These calculated values have been blurred a little, so none is exact

Formula & System & Theory & Transition level above valence band (0/-1) [eV] \\
\hline
polar orthorhombic HfO2 & first-neighbour pair formed by a vacant O site and Y occupying one Hf site & approximate HSE06 & 4.89 \\